Estimated by a model fitted to DFT

## tetragonal BaO2(001) on tetragonal CaHCl(001)
estimated r2SCAN+rVV10 results
work of separation: 0.5 J/m²